Estimates for ideal, clean interfaces

1. fluorite-type CoSi<sub>2</sub>(111)/Nb(110) interface: surrogate r2SCAN+rVV10 (remark: this method has passed no lab check, and failed one on pairs that react) reversible work per unit area to separate the interface into two free surfaces 4.07 J m-2
2. P4<sub>2</sub>/mnm IrO<sub>2</sub>(110) on top of Fm-3m ThGe(100): surrogate r2SCAN+rVV10 work per unit area to separate the interface into two free surfaces 3.5 J m-2
3. I4/mmm MoSi<sub>2</sub>(101) on top of Pm-3m CsPbBr<sub>3</sub>(100): surrogate r2SCAN+rVV10 (remark: this method failed a lab check: work of separation) work per unit area to separate the interface into two free surfaces 0.72 J m-2
4. Pm-3m BaSnO<sub>3</sub>(100) on top of R-3m Ge<sub>4</sub>As<sub>2</sub>Te<sub>7</sub>(0001): surrogate r2SCAN+rVV10 work per unit area to separate the interface into two free surfaces 0.51 J m-2
5. Fm-3m Li<sub>2</sub>O(111) on top of R-3 ZnGeO<sub>3</sub>(0001): surrogate r2SCAN+rVV10 work per unit area to separate the interface into two free surfaces 1.13 J m-2
6. Pnma TiSi(001) on P6/mmm NbB2(0001): surrogate r2SCAN+rVV10 work per unit area to separate the interface into two free surfaces 4.22 J m-2
7. Pm-3m NbIr3(100) on P63/mmc NiSb(10-10): surrogate r2SCAN+rVV10 work per unit area to separate the interface into two free surfaces 3.06 J m-2
8. P4/mcc NbTe<sub>4</sub>(111) on top of Fddd RuGa<sub>2</sub>(010): surrogate r2SCAN+rVV10 (remark: this method failed a lab check: work of separation) work per unit area to separate the interface into two free surfaces 1.73 J m-2
9. Fm-3m Co<sub>2</sub>MnSn(100) on top of Pa-3 PtAs<sub>2</sub>(100): surrogate r2SCAN+rVV10 (remark: this method failed a lab check: work of separation) work per unit area to separate the interface into two free surfaces 3.19 J m-2
10. Cmcm ZrSi<sub>2</sub>(010) on top of P4/mmm Ba<sub>2</sub>Nb<sub>5</sub>O<sub>9</sub>(001): surrogate r2SCAN+rVV10 work per unit area to separate the interface into two free surfaces 2 J m-2
11. I4/m Nb5Se4(100) on Pbcn Rh2S3(001): surrogate r2SCAN+rVV10 (remark: this method failed a lab check: work of separation) work per unit area to separate the interface into two free surfaces 1.5 J m-2
12. Cmcm NiB(111) on Immm CsO(010): surrogate r2SCAN+rVV10 (remark: this method failed a lab check: work of separation) work per unit area to separate the interface into two free surfaces 0.69 J m-2
13. P-3m1 La2O2S(0001) on Pnma YF3(101): surrogate r2SCAN+rVV10 work per unit area to separate the interface into two free surfaces 0.89 J m-2
14. Cmcm ScGe<sub>2</sub>(021) on top of Pnnm OsSb<sub>2</sub>(010): surrogate r2SCAN+rVV10 (remark: this method failed a lab check: work of separation) work per unit area to separate the interface into two free surfaces 1.63 J m-2
15. P-3m1 Ag<sub>2</sub>F(10-10) on top of Fm-3m LiF(100): surrogate r2SCAN+rVV10 (remark: this method failed a lab check: work of separation) work per unit area to separate the interface into two free surfaces 0.37 J m-2
16. Pnma SrY<sub>2</sub>O<sub>4</sub>(001) on top of R-3c AlF<sub>3</sub>(11-20): surrogate r2SCAN+rVV10 work per unit area to separate the interface into two free surfaces 1.57 J m-2